ML-r2SCAN+rVV10 predicts that non-crystalline Ge₂₅As₄₁Se₃₄ (remark: a learned potential made the glass) has a tensile modulus of 26 GPa.
ML-r2SCAN+rVV10 predicts that Y₂Te₂S (space group Pbcn, no. 60) has an estimated band gap Eg of 1.0 eV.
ML-RPBE predicts that the (001) surface of Cu2In3 (space group I4/mmm) has a RPBE-calculated adsorption energy E_ads for CO of -0.1 eV.
ML-r²SCAN gives SnPdPu₂Ga (space group Imm2, no. 44) a bare plasma frequency ωpl of 1.8 eV.
ML-r²SCAN predicts that Si/Hf site exchange in Hf₁₂Si₃GeC₄ (space group Cmcm, no. 63) (charge: 0) has an energy required to interchange two atoms on nearby lattice sites of 4.7 eV.
ML-r²SCAN gives KRuGaH₆ (space group R3, no. 146) a hole mass of 7 m0.
ML-r2SCAN+rVV10 gives the Ti₃C₂Cl₂/1L-Bi₂Se₃ contact an ideal work of separation (unrelaxed) of 0.2 J/m².
ML-r2SCAN+rVV10 predicts that non-crystalline In₁₇Lu₁₁Ge₅₃Se₁₉ (remark: a learned potential made the glass) has a mass density of 6.3 g/cm³.
ML-r²SCAN gives GaSnIn₃ (space group P3₁21, no. 152) an elastic shear modulus of 9 GPa.
ML-r²SCAN gives Ba₃Sn₆Rh₂S₉O₄₅ (space group P1̄, no. 2) an elastic shear modulus of 37 GPa.
ML-r2SCAN+rVV10 predicts that Cu₃(TeO₃)₂Br₂ (space group P4̄m2, no. 115) has a hole mass of 2.5 m0.
ML-r2SCAN+U gives Ca₄Mg₂V₆Co₂O₂₁ (space group P2₁/m, no. 11) a hole mass of 14 m0.
ML-r²SCAN gives Nb₄Se₃N (space group P6₃/mmc, no. 194) a compression modulus of 166 GPa.
ML-r²SCAN gives Ru₃FeCu₂ (space group Ama2, no. 40) an elastic shear modulus of 95 GPa.
ML-r2SCAN with hybrid band edges gives amorphous Y₀.₇Zr₀.₃O₁.₆₅ on GaN (remark: a learned potential made the glass; this method failed a lab check) a conduction-band offset ΔEc (Y₀.₇Zr₀.₃O₁.₆₅ relative to GaN) of 1.5 eV.
ML-r2SCAN+rVV10 with HSE06 band edges gives a film of AgInO₂(011̄2) (R3̄m) on Ga₂O₃(100) (C2/m) a ΔEv (AgInO₂ relative to Ga₂O₃) of 1.7 eV.
ML-r2SCAN+rVV10 predicts that SrSn₂O₅(SeO₃)₂ (space group P1̄, no. 2) has an effective mass of electrons of 0.5 m0.
ML-r²SCAN predicts that Y3Zn9Cu4Pd2W2 (space group P-42m) has an elastic shear modulus of 42 GPa.
ML-r2SCAN+rVV10 gives the Al(110)/1L-MoSSe (S side down) contact an ideal work of separation (unrelaxed) of 0.8 J/m².
ML-HSE06 predicts that Li₂BaSnSe₄ (space group I4̄2m, no. 121) has an estimated band gap Eg of 2.6 eV.
ML-r²SCAN predicts that Rb₆Mo₅WN₁₄ (space group P1, no. 1) has a formation energy of -0.5 eV atom⁻¹.
ML-r2SCAN+rVV10 with HSE06 band edges gives a film of SrSi₆N₈(100) (Imm2) on CdSe(111)A (F4̄3m) a ΔEv (SrSi₆N₈ relative to CdSe) of -0.9 eV.
ML-r²SCAN predicts that the (010) surface plane of Ta₅SiGe₄Pd₁₀ (space group P1, no. 1) has a work function φ of 4.6 eV.
ML-r2SCAN+rVV10 gives Rb₆OSe₂ (space group P3̄m1, no. 164) a hole mass of 8 m0.